Estimated by a model fitted to DFT

{"formula": "CrSBr(001)/SrMg₂Bi₂(101̄1)", "xc": "surrogate r2SCAN+rVV10", "work per unit area to separate the interface into two free surfaces [J/m2]": 0.22}
{"formula": "Nd(0001)/Pd₂B(110)", "xc": "surrogate r2SCAN+rVV10", "work per unit area to separate the interface into two free surfaces [J/m2]": 3}
{"formula": "MoSi₂(001) covered by W(110)", "xc": "surrogate r2SCAN+rVV10", "remark": "this method has passed no lab check, and failed one on pairs that react", "reversible work per unit area to separate the interface into two free surfaces [J/m2]": 4.83}
{"formula": "Ir₃Si₄(100)/PdCoO₂(0001)", "xc": "surrogate r2SCAN+rVV10", "work per unit area to separate the interface into two free surfaces [J/m2]": 5.04}
{"formula": "O-terminated PtCoO₂(011̄1) covered by Pb(111)", "xc": "surrogate r2SCAN+rVV10", "remark": "this method has passed no lab check, and failed one on pairs that react", "reversible work per unit area to separate the interface into two free surfaces [J/m2]": 1.65}
{"formula": "P21/c Pd7Se2(001) on I-42d CuBSe2(101)", "xc": "surrogate r2SCAN+rVV10", "remark": "this method failed a lab check: work of separation", "work per unit area to separate the interface into two free surfaces [J/m2]": 1.57}
{"formula": "ErMg(100)/Pt₂Si(101)", "xc": "surrogate r2SCAN+rVV10", "work per unit area to separate the interface into two free surfaces [J/m2]": 3.89}
{"formula": "KNbO₃(010)/Cu₃NbS₄(110)", "xc": "surrogate r2SCAN+rVV10", "work per unit area to separate the interface into two free surfaces [J/m2]": 1.05}
{"formula": "ZrAl₃(001)/LaRh(111)", "xc": "surrogate r2SCAN+rVV10", "work per unit area to separate the interface into two free surfaces [J/m2]": 3.05}
{"formula": "Pm-3m ThRh3(110) on P-4m2 AlInAs2(001) [zincblende (100)]", "xc": "surrogate r2SCAN+rVV10", "remark": "this method failed a lab check: work of separation", "work per unit area to separate the interface into two free surfaces [J/m2]": 2.74}
{"formula": "NaCl(100)/La₄Ti₃O₁₂(0001)", "xc": "surrogate r2SCAN+rVV10", "work per unit area to separate the interface into two free surfaces [J/m2]": 0.53}
{"formula": "Pm-3m YPd3(100) on I4/mmm In(001)", "xc": "surrogate r2SCAN+rVV10", "work per unit area to separate the interface into two free surfaces [J/m2]": 3.05}
{"formula": "Bi₄Se₃(0001)/hexagonal BN(0001)", "xc": "surrogate r2SCAN+rVV10", "remark": "this method failed a lab check: work of separation", "work per unit area to separate the interface into two free surfaces [J/m2]": 0.32}
{"formula": "Nb₃Se₄(101̄0)/RbBr(100)", "xc": "surrogate r2SCAN+rVV10", "remark": "this method failed a lab check: work of separation", "work per unit area to separate the interface into two free surfaces [J/m2]": 0.46}
{"formula": "baddeleyite-type HfO₂(001) covered by CuZn(110)", "xc": "surrogate r2SCAN+rVV10", "remark": "this method failed a lab check: a work of adhesion's change between two substrates", "reversible work per unit area to separate the interface into two free surfaces [J/m2]": 0.93}
{"formula": "ZnO(112̄0)/NiPS₃(001)", "xc": "surrogate r2SCAN+rVV10", "work per unit area to separate the interface into two free surfaces [J/m2]": 0.39}
{"formula": "YbSi₂(112̄1)/BaMoO₃(100)", "xc": "surrogate r2SCAN+rVV10", "work per unit area to separate the interface into two free surfaces [J/m2]": 2.04}
{"formula": "NiSb(101̄0)/Ta₂C(101̄0)", "xc": "surrogate r2SCAN+rVV10", "work per unit area to separate the interface into two free surfaces [J/m2]": 3.5}
{"formula": "Pt₂Ge(101̄0)/Nb(110)", "xc": "surrogate r2SCAN+rVV10", "work per unit area to separate the interface into two free surfaces [J/m2]": 4.58}
{"formula": "CaZrO₃(010)/SrMg₂Bi₂(0001)", "xc": "surrogate r2SCAN+rVV10", "work per unit area to separate the interface into two free surfaces [J/m2]": 1.26}
{"formula": "CuAu₃(110)/TiSi₂(010) [Cmcm]", "xc": "surrogate r2SCAN+rVV10", "work per unit area to separate the interface into two free surfaces [J/m2]": 2.91}
{"formula": "Co₂Si(001)/ferroelectric orthorhombic HfO₂(110)", "xc": "surrogate r2SCAN+rVV10", "remark": "this method failed a lab check: work of separation", "work per unit area to separate the interface into two free surfaces [J/m2]": 2.38}
{"formula": "Ni₂Si(101) covered by Tl(0001)", "xc": "surrogate r2SCAN+rVV10", "remark": "this method has passed no lab check, and failed one on pairs that react", "reversible work per unit area to separate the interface into two free surfaces [J/m2]": 1.7}
{"formula": "LiOH(001)/rhombohedral LaAlO₃(112̄0)", "xc": "surrogate r2SCAN+rVV10", "work per unit area to separate the interface into two free surfaces [J/m2]": 0.56}